# Values estimated by a neural network for real and hypothetical materials (not simulated directly)

* interface of In$_{0.3125}$Al$_{0.3125}$Ga$_{0.375}$As$_{0.5}$Sb$_{0.5}$ with In$_{0.375}$Al$_{0.625}$As$_{0.9375}$P$_{0.0625}$ on a (001) In$_{0.0625}$Al$_{0.9375}$P substrate: ML-HSE06 + SOC (remark: this method failed a lab check) conduction band offset of In$_{0.375}$Al$_{0.625}$As$_{0.9375}$P$_{0.0625}$ with respect to In$_{0.3125}$Al$_{0.3125}$Ga$_{0.375}$As$_{0.5}$Sb$_{0.5}$ 0.0 eV
* cubic Zr$_5$Pb$_3$ (P4$_1$32, cubic): ML-DFT (r2SCAN) estimated energy gap 0.0 eV
* amorphous Al61Ta28Si9Ti2 oxide: an ML model of a learned potential volumetric mass density 4.5 g/cm³
* cubic Ca$_6$Ge$_2$NF (Fm$\bar{3}$m, cubic): ML-DFT (r2SCAN) CBM effective mass 0.13 mₑ
* amorphous SiO2/HfO2 with an oxide layer of In: ML-DFT (r2SCAN) (remark: a learned potential made the glass; this method failed a lab check; the HfO2 is largely crystalline) threshold voltage shift -0.17 V
* cubic CaPb$_3$La$_4$ (Pm$\bar{3}$m, cubic): ML-r2SCAN+rVV10 estimated energy gap 0.0 eV
* AlSiAs (Pmn21): ML-DFT (r2SCAN) rigidity modulus 50 GPa
* CaZn$_2$As$_2$(0001)/LiCl(100) interface: ML-r2SCAN+rVV10 with HSE06 band edges valence band offset of CaZn$_2$As$_2$ with respect to LiCl 4.0 eV
* triclinic RbGaAs$_2$O$_7$ (001) (P$\bar{1}$, triclinic), from the bulk band edges: ML-DFT (r2SCAN) ionization energy 6.7 eV
* Cd2Zr7S16 (P-4b2): ML-hybrid DFT (HSE06) high-frequency dielectric constant 7.7
* PbI$_2$(0001) [4H polytype]/TaRu(111) junction: ML-r2SCAN+rVV10 (remark: this method failed a lab check) work of separation per unit area 1.0 J m-2
* amorphous Si-Mg-Y-O (cation ratio Si:Mg:Y = 49:32:19): ML-DFT (r2SCAN) (remark: a learned potential made the glass) formation energy -3.1 eV per atom